In place of calculations or measurements, all entries below give a machine-learned model's estimate of what the named method would yield. Some random noise has been added.

What does ML-estimated HSE06 give for the trapping energy (energy released when the neutral cluster binds one more neutral interstitial) of the Mg4V cluster in diamond cubic Si (Fd-3m) after capturing interstitial molybdenum? 2.3 eV.
In the case of the Zn3V cluster in germanium with the hafnium interstitial attached, the attachment energy (one extra neutral interstitial joining a neutral cluster, positive if bound) from ML-estimated HSE06 is 2.5 eV.
According to ML-estimated HSE06, the E_bind (> 0 is attractive) for neutral pair from neutral constituents for a complex of an interstitial Pt atom and an interstitial N atom (Pt_{i}–N_{i}) in zinc-blende Si0.5Ge0.5 (chemically ordered alloy) equals 2.08 eV.
Within the ML-estimated HSE06 approximation, the pair binding energy (energy released on pairing) for neutral pair from neutral constituents for the Al-Cu pair (Al_{i}–Cu_{Ge}) in diamond-cubic Ge (#227) takes the value 2.2 eV.
With exchange and correlation described by ML-estimated HSE06, the binding energy (energy cost of separating the pair) for neutral pair from neutral constituents for P on Si's site next to Zr on Si's site in zinc-blende SiGe (F-43m, an ordered alloy) is 0.4 eV.
Next is the complex formed when an interstitial chlorine atom joins a complex of one vacancy and four N on adjoining lattice sites in diamond-cubic Ge (Fd-3m) (remark: all defects neutral), where ML-estimated HSE06 puts the stepwise interstitial binding energy at about 3.1 eV.
For reference, the ML-estimated HSE06 interstitial trapping energy (energy before capture minus energy after, neutral charge states throughout) for the complex formed when an interstitial fluorine atom joins a vacancy whose nearest neighbours include four Sb in diamond cubic Si (Fd-3m) is about 0.7 eV.
Checked the ML-estimated HSE06 total binding energy for a single Mg2BiV defect in diamond-cubic germanium (#227) (remark: all defects neutral) and got 4.60 eV.
For the binding energy (positive if they attract) (between neutral defects) of Cd on Si's site next to Nb on Ge's site in zinc-blende SiGe (F-43m, an ordered alloy), ML-estimated HSE06 yields 1.07 eV.
This section concerns a substitutional selenium atom complexed with interstitial sodium in diamond-cubic Ge, whose E_bind (energy released on pairing) for neutral defects in ML-estimated HSE06 is about 0.6 eV.
For a substitutional iron atom neighboring a substitutional magnesium atom in diamond-cubic germanium (Fd-3m), the pair binding energy for neutral pair from neutral constituents (energy released on pairing) expected from ML-estimated HSE06 is 0.9 eV.
The ML-estimated HSE06 result for the Eb (neutral pair from neutral constituents, energy released on pairing) of the Y(Si)–Zr(i) center in diamond cubic Si is 2.37 eV.
Estimated association energy (> 0 is attractive) for neutral pair from neutral constituents for Nb on Ge's site next to W on Ge's site in zinc-blende SiGe (F-43m, an ordered alloy) (ML-estimated HSE06): 1.80 eV.
The entry for the Te$_{\mathrm{Ge}}$–Ru$_{\mathrm{i}}$ center in germanium records the ML-estimated HSE06 E$_b$ (neutral pair from neutral constituents, > 0 is attractive) as about 0.9 eV.
Within ML-estimated HSE06, the pair binding energy for neutral defects (positive = bound) for a defect pair of W on a lattice site and the Ni interstitial in diamond cubic Si comes to 2.3 eV.
The entry for Cd on Si's site next to interstitial Ta in diamond cubic Si (Fd-3m) records the ML-estimated HSE06 binding energy Eb for neutral defects (isolated defects minus complex) as about 1.9 eV.
Modelling the complex formed by hafnium substituting for germanium and boron substituting for silicon in zinc-blende SiGe (modeled as an ordered alloy) with ML-estimated HSE06, one finds that the binding energy (positive if they attract) (between neutral defects) is 1.0 eV.
